Surrogate-model predictions

We ran surrogate HSE06 on a complex of a carbon-on-silicon antisite and bismuth at the carbon position in 4H-silicon carbide and found that its pair binding energy for Fermi level in the middle of the gap (energy released on pairing) is 1.76 eV.

When a complex of indium at the hafnium position and iron at the hafnium position in baddeleyite-type hafnium oxide is calculated with surrogate HSE06, the pair binding energy for Fermi level at the host's own trapped hole's level (energy released on pairing) is 0.12 eV.

When a complex of tin at the germanium position and arsenic at the germanium position in quartz-type germanium dioxide is calculated with estimated HSE06, the pair binding energy for As_Ge^1- + Sn_Ge^0 → (As_Ge–Sn_Ge)^1- (energy released on pairing) is 0.52 eV.

We ran surrogate HSE06 on a complex of a vanadium interstitial defect and substitutional aluminum in silicon-I (remark: shallow levels aren't counted) and found that its charge-state transition level (1+/0) referenced to the VBM is 0.88 eV.

We ran ML-HSE06 on a complex of lithium at the zirconium position and gallium at the zirconium position in monoclinic zirconia (remark: shallow levels aren't counted) and found that its charge-state transition level (1+/0) referenced to the VBM is 0.63 eV.

We ran ML-HSE06 on a complex of oxygen at the phosphorus position and iron at the indium position in zinc-blende indium phosphide in F-43m and found that its pair binding energy for Fermi level at the valence band maximum (energy released on pairing) is 0.28 eV.

When Be on La's site next to Si on La's site in hexagonal La2O3 in P-3m1 is calculated with surrogate HSE06 (remark: shallow levels aren't counted), the charge-state transition level (0/2-) referenced to the VBM is 4.69 eV.

We ran ML-estimated HSE06 on a complex of a fluorine interstitial defect and hafnium at the zinc position in cubic zinc selenide (remark: shallow levels aren't counted) and found that its charge-state transition level (1+/0) referenced to the VBM is 2.33 eV.

When a complex of interstitial gallium and tellurium at the nitrogen position in wurtzite gallium nitride is calculated with ML-estimated HSE06 (remark: shallow levels aren't counted), the charge-state transition level (2+/1+) referenced to the VBM is 3.03 eV.

We ran estimated HSE06 on Ni on B's site next to interstitial O in BN in F-43m (remark: shallow levels aren't counted) and found that its charge-state transition level (1-/2-) referenced to the VBM is 4.54 eV.

When hydrogen hopping between interstitial positions in anatase titanium dioxide (singly negative) is calculated with ML-predicted r²SCAN, the migration barrier is 0.71 eV.

We ran ML-HSE06 on Si on F's site next to a vacancy of F in CaF2 in Fm-3m (remark: shallow levels aren't counted) and found that its charge-state transition level (1+/0) referenced to the VBM is 4.45 eV.

When a complex of a hydrogen interstitial defect and barium at the gallium position in cubic gallium phosphide is calculated with ML-estimated HSE06 (remark: shallow levels aren't counted), the charge-state transition level (1+/0) under the CBM is 2.11 eV.

When N on O's site next to Y on Zr's site in HfZrO4 in Pc (an ordered alloy) is calculated with estimated HSE06, the pair binding energy for N_O^1+ + Y_Zr^1- → (N_O–Y_Zr)^0 (energy released on pairing) is 0.23 eV.

When Ta migration by the interstitial mechanism in GaSb in F-43m (zinc-blende, charge +1) is calculated with surrogate r²SCAN, the migration barrier is 1.23 eV.

When platinum hopping between interstitial positions in zircon-type ZrSiO4 (doubly positive) is calculated with ML-HSE06, the migration barrier is 1.13 eV.

When a complex of scandium at the aluminum position and iron at the aluminum position in w-aluminum nitride is calculated with ML-predicted HSE06, the pair binding energy for Fermi level at the conduction band minimum (energy released on pairing) is 0.16 eV.

We ran ML-predicted HSE06 on Ni on Ga's site next to interstitial Cr in zinc-blende GaAs in F-43m and found that its pair binding energy for Ni_Ga^1- + Cr_i^1+ → (Ni_Ga–Cr_i)^0 (energy released on pairing) is 0.59 eV.

We ran ML-HSE06 on a complex of sodium at the cerium position and barium at the cerium position in ceria (CeO2) in Fm-3m and found that its pair binding energy for Ba_Ce^1- + Na_Ce^1- → (Ba_Ce–Na_Ce)^2- (energy released on pairing) is 0.99 eV.

We ran ML-predicted HSE06 on a complex of magnesium at the silicon position and beryllium at the silicon position in alpha-quartz silica and found that its pair binding energy for Be_Si^2- + Mg_Si^2- → (Be_Si–Mg_Si)^4- (energy released on pairing) is -2.76 eV.

We ran ML-HSE06 on La on Zn's site next to Si on O's site in InGaZnO4 in P2/m (an ordered alloy) and found that its pair binding energy for neutral pair from neutral constituents (energy released on pairing) is 1.13 eV.

When a complex of lanthanum at the tin position and calcium at the tin position in rutile tin dioxide in P4_2/mnm is calculated with ML-estimated HSE06, the pair binding energy for Fermi level at the valence band maximum (energy released on pairing) is 1.23 eV.

When As on Ge's site next to O on Ge's site in diamond-cubic Ge in Fd-3m is calculated with estimated HSE06 (remark: shallow levels aren't counted), the charge-state transition level (1+/1-) referenced to the VBM is 0.49 eV.

We ran ML-predicted HSE06 on a complex of selenium at the oxygen position and iron at the aluminum position in θ-alumina and found that its pair binding energy for Fe_Al^0 + Se_O^1+ → (Fe_Al–Se_O)^1+ (energy released on pairing) is 0.95 eV.